YNiBi(110) on BP(110)
functional: ML-r²SCAN+rVV10 with HSE06 band edges
valence offset (film less substrate): 0.7 eV